Surrogate-model predictions for materials that may not exist (not first-principles results)

With ML-r²SCAN, we obtain for NiRuPt4 in Pmmm an E_form of -0.02 eV atom⁻¹. Calculations on Gd6IrO12 in #148 with ML-r2SCAN and PBEsol+U yield a low-frequency dielectric constant of 22.3. With ML-r2SCAN+rVV10 with HSE06 band edges, we obtain for molybdenum(110) in contact with rhombohedral oxyfluoride-structured yttrium oxyfluoride (0001) an n-type Schottky barrier height of 2.55 eV. Calculations on antimony(0001) in contact with Zr-terminated orthorhombic perovskite-structured strontium zirconate (010) with ML-r2SCAN+rVV10 (remark: this method failed a lab check) yield a reversible work per unit area to separate the interface into two free surfaces of 0.41 J/m². With ML-r²SCAN, we obtain for the tin triphosphide/InAlP2(110) interface an interfacial energy γ of 0.68 J/m². With ML-r²SCAN, we obtain for Mg2VI6 in #162 a bulk elastic modulus of 12.9 GPa. Calculations on Sb87B13 glass with ML-r²SCAN (remark: a learned potential made the glass) yield a total dielectric constant (electronic + ionic) of 31.2. With ML-HSE06, we obtain for SrCaGe2S6 in #82 an estimated band gap of 3.53 eV.